Machine-learning estimates, not calculations

{"formula": "tetragonal AlInAs₂ (001) [zincblende (100)] on a tetragonal AgLaOS (001) substrate", "xc": "ML-predicted r2SCAN+rVV10", "work of separation [J/m²]": 1.7}
{"formula": "cubic LaRu₂ (111) on a tetragonal Mo₅Si₃ (110) substrate", "xc": "ML-predicted r2SCAN+rVV10", "work of separation [J/m²]": 3.5}
{"formula": "α-MoB (001) on a hexagonal WS₂ (0001) substrate", "xc": "ML-predicted r2SCAN+rVV10", "remark": "this method failed a lab check: work of separation", "work of separation [J/m²]": 0.6}
{"formula": "tetragonal TaAs (103) on a TiSi₂ (021) (Cmcm) substrate", "xc": "ML-predicted r2SCAN+rVV10", "work of separation [J/m²]": 2.8}
{"formula": "rhombohedral CaCN₂ (11-20) on a rock-salt NiO (100) substrate", "xc": "ML-predicted r2SCAN+rVV10", "work of separation [J/m²]": 0.9}
{"formula": "CuZn (110)–β-YF3-structured YF₃ (010) interface", "xc": "ML-predicted r2SCAN+rVV10", "remark": "this method failed a lab check: a work of adhesion's change between two substrates", "work of separation [J/m²]": 0.3}
{"formula": "rock-salt LaBi (100) on a trigonal CaMg₂N₂ (0001) substrate", "xc": "ML-predicted r2SCAN+rVV10", "remark": "this method failed a lab check: work of separation", "work of separation [J/m²]": 0.8}
{"formula": "Pm-3m ScPt(110) on Fm-3m NiSi2(110)", "xc": "ML-predicted r2SCAN+rVV10", "work of separation [J/m²]": 2.6}
{"formula": "Co (0001)–tugarinovite-structured WO₂ (111) interface", "xc": "ML-predicted r2SCAN+rVV10", "remark": "this method has passed no lab check, and failed one on pairs that react", "work of separation [J/m²]": 2.2}
{"formula": "Cmcm NiB(010) on R-3m CuRhO2(01-12)", "xc": "ML-predicted r2SCAN+rVV10", "remark": "this method failed a lab check: work of separation", "work of separation [J/m²]": 2.5}
{"formula": "hexagonal Zr (10-10) on a tetragonal TaP (103) substrate", "xc": "ML-predicted r2SCAN+rVV10", "work of separation [J/m²]": 4.3}
{"formula": "B2 TiRe (100) on a tetragonal HgCdTe₂ (001) [zincblende (100)] substrate", "xc": "ML-predicted r2SCAN+rVV10", "remark": "this method failed a lab check: work of separation", "work of separation [J/m²]": 2.1}
{"formula": "hexagonal Ru (10-11) on a trigonal MgBe₂N₂ (0001) substrate", "xc": "ML-predicted r2SCAN+rVV10", "remark": "this method failed a lab check: work of separation", "work of separation [J/m²]": 2.1}
{"formula": "Pm-3m MgAg(110) on Fm-3m NiSi2(110)", "xc": "ML-predicted r2SCAN+rVV10", "work of separation [J/m²]": 1.9}
{"formula": "P63/mmc Nb4AlC3(0001) on Fm-3m TiN(100)", "xc": "ML-predicted r2SCAN+rVV10", "work of separation [J/m²]": 2.6}
{"formula": "Ibam Ti6Ge5(010) on Fm-3m Pt(110)", "xc": "ML-predicted r2SCAN+rVV10", "work of separation [J/m²]": 5}
{"formula": "cubic FeNi₃ (110) on a monoclinic TaSe₃ (10-2) substrate", "xc": "ML-predicted r2SCAN+rVV10", "work of separation [J/m²]": 2.4}
{"formula": "rock-salt ThSe (100) on a fcc Ni (111) substrate", "xc": "ML-predicted r2SCAN+rVV10", "work of separation [J/m²]": 3}
{"formula": "Pt₃Sn (111)–monoclinic tungsten trioxide-structured WO₃ (010) interface", "xc": "ML-predicted r2SCAN+rVV10", "remark": "this method failed a lab check: a work of adhesion's change between two substrates", "work of separation [J/m²]": 0.6}
{"formula": "orthorhombic SrSn (111) on a cubic BaMoO₃ (100) substrate", "xc": "ML-predicted r2SCAN+rVV10", "work of separation [J/m²]": 1.7}
{"formula": "Fm-3m La(110) on Im-3m Ir3Ge7(110)", "xc": "ML-predicted r2SCAN+rVV10", "work of separation [J/m²]": 3.1}
{"formula": "palmierite-type Ba₃P₂O₈ (0001) on a monoclinic Ta₂O₅ (100) substrate", "xc": "ML-predicted r2SCAN+rVV10", "work of separation [J/m²]": 0.5}
{"formula": "Fm-3m Cu(100) on P63/mmc Os(10-10)", "xc": "ML-predicted r2SCAN+rVV10", "work of separation [J/m²]": 4.2}
{"formula": "Pm-3m BaNbO3(100) on P4mm BaTiO3(110)", "xc": "ML-predicted r2SCAN+rVV10", "remark": "this method failed a lab check: work of separation", "work of separation [J/m²]": 1.9}
{"formula": "Fm-3m NaH(100) on I-4 Cu2ZnGeTe4(001)", "xc": "ML-predicted r2SCAN+rVV10", "work of separation [J/m²]": 0.6}
{"formula": "tetragonal YSi₂ (001) on a monoclinic Al₂O₃ (100) substrate", "xc": "ML-predicted r2SCAN+rVV10", "remark": "this method failed a lab check: work of separation", "work of separation [J/m²]": 0.4}
{"formula": "orthorhombic Co₂Si (001) on a β-PbF₂ (111) substrate", "xc": "ML-predicted r2SCAN+rVV10", "remark": "this method failed a lab check: work of separation", "work of separation [J/m²]": 0.8}
{"formula": "bcc K (111) on a fluorite CaF₂ (111) substrate", "xc": "ML-predicted r2SCAN+rVV10", "remark": "this method failed a lab check: work of separation", "work of separation [J/m²]": 0.3}
{"formula": "AlB2-type YSi₂ (11-20) on an orthorhombic YCuS₂ (001) substrate", "xc": "ML-predicted r2SCAN+rVV10", "remark": "this method failed a lab check: work of separation", "work of separation [J/m²]": 0.9}
{"formula": "tetragonal Ti₂N (210) on a fcc Th (111) substrate", "xc": "ML-predicted r2SCAN+rVV10", "work of separation [J/m²]": 2.7}
{"formula": "mullite-type Bi₂Al₄O₉ (100) on an orthorhombic Ag₂SeO₄ (011) substrate", "xc": "ML-predicted r2SCAN+rVV10", "work of separation [J/m²]": 0.8}
{"formula": "cubic ScS (100) on an orthorhombic Pd₇Se₄ (010) substrate", "xc": "ML-predicted r2SCAN+rVV10", "work of separation [J/m²]": 2}